# A fitted model's guesses for real and hypothetical materials

With ML-DFT (PBEsol), we obtain for Al2Ge2Mg in I4/mmm, No. 139 a resistivity at 300 K of 45.6 μΩ cm.
Calculations on GeNi5Te2 in I4/mmm, No. 139 with ML-r2SCAN meta-GGA yield a resistivity at 300 K of 35.7 μΩ cm.
Calculations on B20 GaPt with ML-PBEsol + spin-orbit coupling yield a resistivity at 300 K of 33.2 μΩ cm.
Calculations on Ge2N2Pr in R-3, No. 148 with ML-r2SCAN meta-GGA yield a resistivity at 300 K of 66 μΩ cm.
With ML-PBEsol + spin-orbit coupling, we obtain for La2Cu4Zn5 in Fmmm a resistivity at 300 K of 48 μΩ cm.
Calculations on GaSbTa in P4/nmm, No. 129 with ML-r2SCAN meta-GGA yield a resistivity at 300 K of 34.5 μΩ cm.
Calculations on DyBeSiNi3B5 in P6/mmm with ML-r2SCAN meta-GGA yield a resistivity at 300 K of 21.5 μΩ cm.
With ML-DFT (PBEsol), we obtain for OsSn in Fm-3m a resistivity at 300 K of 20.8 μΩ cm.
Calculations on platinum diantimonide in Pa-3, No. 205 with ML-r2SCAN meta-GGA yield a resistivity at 300 K of 31.5 μΩ cm.
With ML-r2SCAN meta-GGA, we obtain for DyMo13Nd3Ti3 in Fmm2, No. 42 a resistivity at 300 K of 60 μΩ cm.
With ML-PBEsol + spin-orbit coupling, we obtain for MoRh3 in P6_3/mmc, No. 194 a resistivity at 300 K of 20.4 μΩ cm.
With ML-r2SCAN meta-GGA, we obtain for Ca3LaSn2 in Pmc21 a resistivity at 300 K of 155 μΩ cm.